Machine-learning estimates, not calculations

Q: What does estimated r2SCAN+rVV10 give for Pbam Y4C5(100) on P6/mmm NbAu2(11-20)?
A: The W_sep is 2.12 J m⁻².

Task: estimate the estimated r2SCAN+rVV10 result for I41/a SrMoO4(001) on Aem2 Bi2TeO5(100).
Answer: W_sep 0.58 J m⁻²

Task: estimate the estimated r2SCAN+rVV10 result for cubic Co2MnSi(110) on a tetragonal ZnSnP2(110) substrate (remark: this method failed a lab check: work of separation).
Answer: W_sep 2.43 J m⁻²

Task: estimate the estimated r2SCAN+rVV10 result for orthorhombic ZrPtGe(100) on a cubic Co(110) substrate.
Answer: W_sep 4.33 J m⁻²